Learned estimates of DFT results for materials that may not exist

At the ML-r2SCAN+rVV10 with HSE06 band edges level, a substitutional nitrogen impurity at the selenium site ($\mathrm{N_{Se}}$) in gamma-Sr$_{2}$GeSe$_{4}$ (in the growth that favours it most) (remark: further charges may be stable) shows a formation energy with the Fermi level at midgap of 2.83 eV.
According to ML-PBEsol, BaPdFe (space group P4/nmm) has a shear modulus of elasticity of 12.6 GPa.
At the ML-r2SCAN with HSE06 band edges level, a film of Pd$_{3}$Pb on BAs(001) (remark: this method failed a lab check) shows a Schottky barrier height for electrons of 1.43 eV.
According to ML-r²SCAN, the cubic PtZnAl$_{2}$Nd$_{2}$ (110) surface (space group Fm$\bar{3}$m) has a surface formation energy of 1.16 J m⁻².
At the ML-r²SCAN level, monoclinic VNdO$_{4}$ (space group C2/c) shows an electronic contribution to the dielectric constant of 4.37.
At the ML-r²SCAN level, monoclinic BiAsO$_{3}$ (space group P2$_{1}$/c) shows a hole effective mass of 1.87 m0.
According to ML-r2SCAN+rVV10 with HSE06 band edges, a substitutional nickel impurity at the gallium site ($\mathrm{Ni_{Ga}}$) in tetragonal GaAgSe$_{2}$ (space group I$\bar{4}$2d) (remark: further charges may be stable) has a (-/0) acceptor level above the valence band of 0.58 eV.
According to ML-r²SCAN, a film of HfN on SiGe(001) has an interfacial energy of 1.30 J m⁻².
According to ML-r2SCAN+rVV10, ZnSnAs$_{2}$(110) covered by V$_{3}$B$_{4}$(001), coincidence cell 2 (remark: this method failed a lab check) has a work of separation W$_{sep}$ of 2.82 J m⁻².
According to ML-r²SCAN, the orthorhombic Ga$_{3}$Ti$_{2}$Hf$_{2}$Tb$_{2}$N$_{3}$ (110) surface (space group Cmc2$_{1}$) has a work function φ of 3.12 eV.
At the ML-r2SCAN+rVV10 level, the monoclinic Hg$_{3}$In$_{2}$Se$_{4}$ (001) surface (space group C2/c) shows an ionisation energy of 5.57 eV.
According to ML-r2SCAN+rVV10, Ca2LuS3Br (space group P4/nmm) has a hole effective mass of 0.95 m0.
According to ML-r²SCAN, ZrGa on InAs(110) has an interfacial energy of 0.00 J m⁻².
At the ML-r2SCAN with HSE06's shift level, melt-quenched amorphous Si$_{14}$Ge$_{28}$Sb$_{58}$ (remark: a learned potential made the glass; this method failed a lab check) shows a predicted Tauc gap of 0.27 eV.
According to ML-r2SCAN with HSE06 band edges, a radium-site vacancy ($\mathrm{V_{Ra}}$) in cubic NbTmRa$_{2}$O$_{6}$ (space group Fm$\bar{3}$m) (remark: further charges may be stable; 4f levels left out) has a (-/0) acceptor level above the valence band of 0.57 eV.
At the ML-r²SCAN level, trigonal Al$_{3}$Ni$_{2}$ (space group P$\bar{3}$m1) shows an intrinsic resistivity at 300 K of 5.1 μΩ·cm.